Surrogate-model predictions

| Formula | Symmetry | System | Method | Remark | Result |
|---|---|---|---|---|---|
| baddeleyite-type HfO2 | - | nearest-neighbour pair of a single Cr interstitial and the W-on-Hf substitution | estimated HSE06 | shallow levels aren't counted | transition level above valence band (-2/-3) 5.44 eV |
| diamond (C) | - | nearest-neighbor pair of platinum substituting for carbon and magnesium substituting for carbon | ML-HSE06 | - | binding energy (positive if they attract) (Mg_C(-1) + Pt_C(0) → Mg_C–Pt_C(-1)) 4.91 eV |
| zinc-blende InP | F-43m | Ga_P-Cu_i pair | estimated HSE06 | - | binding energy of the neutral pair 1.22 eV |
| rutile SnO2 | - | C at a Sn site next to a vacancy on the O site | estimated HSE06 | - | binding energy (positive if they attract) (C_Sn(0) + v_O(0) → C_Sn–v_O(0)) 1.18 eV |
| sapphire (Al2O3) | - | Re on Al's site next to a vacancy of O | surrogate HSE06 | shallow levels aren't counted | depth of the 0/-1 level below the CBM 1.99 eV |
| alpha-quartz SiO2 | P3221 | Ca on Si's site next to interstitial F | ML-predicted HSE06 | - | binding energy of the neutral pair 1.97 eV |
| AlN | P63mc | Y(i) with charge +3, wurtzite | ML-predicted r2SCAN | - | energy barrier for diffusion (excluding formation) 1.68 eV |
| bulk 2H-WSe2 | - | Ge at a site normally held by W in the first coordination shell of H at an interstitial site | ML-HSE06 | shallow levels aren't counted | thermodynamic charge transition level (0/-1) from the valence band 0.19 eV |
| 4H-SiC | - | Cu at a C site paired with a Ga_Si substitution | ML-predicted HSE06 | - | fixed-charge binding energy (q = 0) 1.14 eV |
| crystalline InGaZnO4, with Ga and Zn ordered in rows | - | Ag on Ga's site next to W on Zn's site | ML-HSE06 | shallow levels aren't counted | transition level for +2/+1 relative to the VBM 2.15 eV |
| tetragonal GeO2 | - | Si substituting for Ge paired with an extra, interstitial Fe atom | ML-predicted HSE06 | - | binding energy (positive if they attract) (between neutral defects) 0.14 eV |
| hexagonal La2O3 | P-3m1 | W on La's site next to W on La's site | ML-HSE06 | - | stabilization energy of the pair in W_La(-1) + W_La(-1) → W_La–W_La(-2) 1.57 eV |
| zinc-blende GaAs | - | interstitial lithium beside hafnium substituting for gallium | ML-HSE06 | - | binding energy (attraction positive) for Hf_Ga(+1) + Li_i(+1) + 2 e⁻ → Hf_Ga–Li_i(0) -0.01 eV |
| ZrO2 | - | C_i carrying total charge +4, tetragonal | ML-predicted r2SCAN | - | migration enthalpy 1.55 eV |
| alpha-SnO | - | S atom occupying an O site beside As replacing an O atom | ML-predicted HSE06 | - | pair binding energy at total charge 0 0.38 eV |
| Hf0.5Zr0.5O2 in hafnia's polar orthorhombic form, with Hf and Zr in alternate (001) planes | - | single Hf vacancy with Al on the Hf sublattice as its nearest neighbour | ML-predicted HSE06 | shallow levels aren't counted | ε(0/-1) referenced to the valence band edge 1.22 eV |
| orthorhombic YF3 | - | interstitial Nb atom [+5] | surrogate r2SCAN | - | long-range migration barrier 2.58 eV |
| rhombohedral LiTaO3 | - | interstitial Pd carrying total charge 0 | ML-estimated r2SCAN | - | activation energy for migration 0.69 eV |
| CdTe | F-43m | Si migration by the vacancy mechanism, zinc-blende, on Cd's site, paired with a vacancy of Cd, charge 0 | estimated HSE06 | - | rate-limiting migration barrier 2.06 eV |
| hafnon, HfSiO4 | - | Be atom occupying a Si site next to a vacant Si site | estimated HSE06 | shallow levels aren't counted | transition level above valence band (-3/-6) 3.7 eV |
| rhombohedral LaAlO3 | - | Hf in place of one Al atom paired with a Na atom at an interstitial site | surrogate HSE06 | - | binding energy of the complex formed via Hf_Al(+1) + Na_i(+1) + 2 e⁻ → Hf_Al–Na_i(0) -0.05 eV |
| β-Si3N4 | - | P_N-O_i pair | ML-estimated HSE06 | - | binding energy (positive if they attract) (P_N(+2) + O_i(0) → P_N–O_i(+2)) 3.06 eV |
| beta-Ga2O3 | - | yttrium in place of one gallium atom beside magnesium substituting for gallium | ML-estimated HSE06 | - | charge-conserving binding energy for Mg_Ga(+1) + Y_Ga(0) → Mg_Ga–Y_Ga(+1) 0.24 eV |
| wurtzite GaN | - | K at a Ga site next to an extra, interstitial F atom | ML-HSE06 | shallow levels aren't counted | -2/-3 level, VBM-referenced 2.21 eV |